Calculated results with some random noise added

1. β-Ga2O3 (No. 12), Ta_i migration, +3 charge state: approximate DFT (r2SCAN) (remark: In r2SCAN a form with the displaced host atom further from the guest, or the host further rearranged, lies up to 0.5 eV below the lowest compact form) E_mig along [0 0 1] 0.93 eV
2. hexagonal BN (No. 194), C_i migration, -2 charge state: approximate hybrid DFT (HSE06) barrier to migration along the (0 0 1) plane 1.42 eV
3. GaSb (F-43m), vanadium migration by the interstitial mechanism, zinc-blende, charge +2, unpaired electrons: 3: approximate DFT (r2SCAN) migration barrier in all three dimensions 0.87 eV
4. rock-salt MgO (No. 225), Sb_i migration, +5 charge state: approximate DFT (r2SCAN) (remark: 1 of the search's elastic bands or relaxations gave no result, which could hide a lower path; In r2SCAN another form that isn't compact lies up to 0.5 eV below the one that the barrier counts from) migration barrier in all three dimensions 3.93 eV
5. Nb (Im-3m), Ge migration by the vacancy mechanism, bcc, on Nb's site, paired with a vacancy of Nb: approximate DFT (r2SCAN) migration barrier in all three dimensions 0.65 eV
6. zircon-type HfSiO4 (No. 141), Na_i migration, +1 charge state: approximate hybrid DFT (HSE06) E_mig along [0 0 1] 0.13 eV
7. monoclinic HfO2 (No. 14), F_i migration, -1 charge state: approximate DFT (r2SCAN) barrier to migration along the (1 0 0) plane 1.49 eV
8. bulk 2H-WSe2 (No. 194), Ti_i migration, +2 charge state, unpaired electrons: 2: approximate DFT (r2SCAN) (remark: r2SCAN's barrier changed by -0.13 eV from the smaller supercell to the larger, so it may not be converged in the cell's size) barrier to migration along the (0 0 1) plane 0.82 eV
9. GaAs (F-43m), Br migration by the interstitial mechanism, zinc-blende, charge +1: approximate DFT (r2SCAN) migration barrier in all three dimensions 1.26 eV
10. bixbyite In2O3 (No. 206), vacancy-assisted diffusion of substitutional S on O sites, +2 charge state: approximate hybrid DFT (HSE06) migration barrier in all three dimensions 2.36 eV
11. fcc Ir (No. 225), C_i migration: approximate DFT (r2SCAN) migration barrier in all three dimensions 1.87 eV
12. orthorhombic Si2N2O (No. 36), Hf_i migration, +2 charge state, unpaired electrons: 2: approximate DFT (r2SCAN) E_mig along [0 0 1] 0.89 eV
13. Ge (Fd-3m), Na migration by the interstitial mechanism, diamond-cubic, charge +1: approximate DFT (r2SCAN) migration barrier in all three dimensions 1.06 eV
14. zinc-blende AlAs (No. 216), He_i migration, neutral: approximate DFT (r2SCAN) migration barrier in all three dimensions 0.52 eV
15. fcc Cu (No. 225), vacancy-assisted diffusion of substitutional Nb on Cu sites: approximate DFT (r2SCAN) migration barrier in all three dimensions 0.17 eV
16. Ru (P63/mmc), Zn migration by the vacancy mechanism, hcp, on Ru's site, paired with a vacancy of Ru: approximate DFT (r2SCAN) migration barrier in all three dimensions 2.57 eV